Estimates, from a fitted model

Columns: ML-estimated Debye θ [kelvins]; ML-estimated energy of formation [eV/atom]; ML-estimated highest phonon frequency [cm⁻¹]; ML-estimated total thermal conductivity [W/(m K)]
K3Y5B2Mo6O30 | 370, -2.72, 1122, 2.10
Sr2ZnAs2 | 270, -1.05, 211, 1.52
P6_3/mmc GdCu2Sn | 260, -0.45, 197, 21.5
P4_2/mnm Re0.84Mo0.16 | 370, 0.01, 208, 23.3
Pm-3m Fe1.3Rh0.7 | 370, -0.12, 256, 57
K3Ca2NbO6 | 430, -2.71, 664, 1.95
Sr2Cu2Si3As8 | 260, -0.46, 425, 1.56
Mg0.01Mn2.14Ir5B2 | 290, -0.35, 494, 11.3
CeSiGe | 310, -0.68, 368, 12.9
Pnn2 CsEuS2O8 | 270, -2.25, 1225, 2.44
Ga6CoTe2 | 240, -0.30, 257, 12.9
Sr2Zr4O | 250, -0.87, 412, 2.87
P6_3/mmc VOs2 | 390, -0.10, 256, 22.3
WGeRh | 330, -0.26, 286, 7.0
Mn2GeRh | 340, -0.37, 241, 6.8
Tm(GaRh)2 | 250, -0.84, 272, 25.2